Approximate values from a learned model for possibly hypothetical materials (not simulated directly).

Task: estimate the ML-r2SCAN+rVV10 result for P63/mmc AlTi4N3(0001) on Pmc21 ScAlN2(010) [wurtzite (10-10)] (remark: this method failed a lab check).
Answer: work of separation per unit area 3.01 J m⁻²

Q: What does ML-r2SCAN+rVV10 give for tetragonal Ba1 Cd2 Mg1 S4 (space group I-42m)?
A: The me* is 0.262 m₀.

Q: What does ML-r2SCAN+rVV10 give for Al0.98Ti0.02O1.51 glass (remark: a learned potential made the glass)?
A: The Young's modulus E is 163 GPa.

Task: estimate the ML-HSE06 with spin–orbit coupling result for the In0.25Ga0.75As/In0.5625Ga0.4375P heterojunction, coherently strained to (001)-oriented GaAs (remark: this method failed a lab check).
Answer: conduction band offset Ec(In0.5625Ga0.4375P) − Ec(In0.25Ga0.75As) 0.35 eV

Q: What does ML-r²SCAN give for a dilute Ti dopant in face-centered cubic palladium?
A: The E_sol relative to the pure solute element is -3.23 eV.

Q: What does ML-HSE give for Si0.77Mg0.21Ti0.02OxNy glass (N/(N+O) = 0.25) (remark: a learned potential made the glass)?
A: The predicted energy gap including band tails is 3.94 eV.

Task: estimate the ML-r2SCAN+rVV10 result for trigonal As1 Ga3 Se3 (space group P-31m) (remark: without LO-TO splitting).
Answer: highest-frequency Γ mode without LO–TO splitting 308 cm⁻¹

Task: estimate the ML-GGA-PBEsol result for rhombohedral As5 Ge3 Se14 Te1 W6 (space group R-3m).
Answer: K0 44.1 GPa